# Learned estimates of DFT results for possibly hypothetical materials

With ML-HSE, we obtain for Li incorporated on the Hg sublattice in HgCd2Se3 in Cc, no. 9 (remark: further charges may be stable) a (1-/0) CTL above the VBM of 0.01 eV.